As impurity in Pd at T = 800 K by ML-r2SCAN → Gibbs energy of GB segregation -0.63 eV
Os impurity in Mo at T = 900 K by ML-r2SCAN → Gibbs energy of GB segregation -0.85 eV
Ba impurity in Ta at T = 900 K by ML-r2SCAN → Gibbs energy of GB segregation -1.66 eV
Tl in Ag at 750 K by ML-r2SCAN → Gibbs energy of GB segregation -0.23 eV
K impurity in Co at T = 800 K by ML-r2SCAN → Gibbs energy of GB segregation -1.85 eV
Tl impurity in Al at T = 400 K by ML-r2SCAN → Gibbs energy of GB segregation -0.77 eV
Ga impurity in Ag at T = 450 K by ML-r2SCAN → Gibbs energy of GB segregation -0.19 eV
S impurity in Co at T = 550 K by ML-r2SCAN → Gibbs energy of GB segregation -1.06 eV
Ba in Pt at 500 K by ML-r2SCAN → Gibbs energy of GB segregation -1.99 eV
Cr impurity in Mo at T = 700 K by ML-r2SCAN → Gibbs energy of GB segregation -0.39 eV
Ni impurity in Ta at T = 550 K by ML-r2SCAN → Gibbs energy of GB segregation -1.31 eV
C in Mo at 600 K by ML-r2SCAN → Gibbs energy of GB segregation -2.26 eV
N impurity in Ni at T = 800 K by ML-r2SCAN → Gibbs energy of GB segregation -0.81 eV
F in Mo at 400 K by ML-r2SCAN → Gibbs energy of GB segregation -2.68 eV
F impurity in Rh at T = 600 K by ML-r2SCAN → Gibbs energy of GB segregation -1.39 eV
I impurity in W at T = 750 K by ML-r2SCAN → Gibbs energy of GB segregation -2.34 eV
Ru impurity in Pd at T = 600 K by ML-r2SCAN → Gibbs energy of GB segregation -0.16 eV
Sb impurity in Ni at T = 850 K by ML-r2SCAN → Gibbs energy of GB segregation -0.72 eV
Sn impurity in Al at T = 450 K by ML-r2SCAN → Gibbs energy of GB segregation -0.67 eV
Te impurity in Cu at T = 800 K by ML-r2SCAN → Gibbs energy of GB segregation -0.92 eV
Ru impurity in Ti at T = 700 K by ML-r2SCAN → Gibbs energy of GB segregation -0.53 eV
Sn impurity in Mo at T = 400 K by ML-r2SCAN → Gibbs energy of GB segregation -0.95 eV
Ni impurity in Ta at T = 600 K by ML-r2SCAN → Gibbs energy of GB segregation -1.31 eV
Ru impurity in Ni at T = 400 K by ML-r2SCAN → Gibbs energy of GB segregation -0.23 eV